README: all listed values are machine-learned estimates of what the stated method would give and should not be cited as calculations or measurements. Some random noise has been added.

Result for a film of Rh(111) on monazite-structured LaPO<sub>4</sub>(010) with carbon at a dose of 3.5e14 cm^-2 at the interface (remark: not checked against measurements), estimated r2SCAN level, interfacial work of separation (both surfaces relaxed, impurity retained by the one that binds it more strongly): about 0.3 J/m².
What does estimated r2SCAN+rVV10 give for the relaxed separation work (lower of the values for leaving the impurity on the film or on the substrate) of the Sn(100)-on-wurtzite-structured GaN(10-10) interface carrying oxygen impurities at 1.0e15 cm⁻² (remark: this method failed its lab check)? 1.70 J/m².
In the case of the Se-In pair (Se_Si–In_Si) in diamond cubic Si, the binding energy (positive if they attract) (between neutral defects) from estimated HSE06 is 1.99 eV.
The estimated HSE06 value of the total neutral-cluster binding energy for a vacant site bordered by one B and one Sb in substitutional positions in diamond-cubic Ge (Fd-3m) is 1.7 eV.
Our estimated HSE06 estimate of the binding energy (positive if they attract) (between neutral defects) for F on O's site next to interstitial Pd in alpha-SnO (P4/nmm) is about 0.7 eV.
This section concerns a pair made of Ni at an interstitial site and an Ag atom occupying a Ti lattice site in rutile (titanium(IV) oxide), whose E_bind (energy cost of separating the pair) for neutral pair from neutral constituents in estimated HSE06 is 3.5 eV.
With exchange and correlation described by estimated HSE06, the association energy (neutral defects, positive if bound) for a complex of B incorporated on the Ga sublattice and S incorporated on the N sublattice (B_Ga–S_N) in gallium nitride (GaN) is 2.0 eV.
For a system consisting of O-terminated delafossite-structured PtCoO<sub>2</sub>(0001) covered first with nitrogen impurities at 2.1e14 cm⁻² and then with Au(111) (remark: not checked against measurements), the estimated r2SCAN relaxed separation work (lower of the values for leaving the impurity on the film or on the substrate) is about 0.37 J/m².
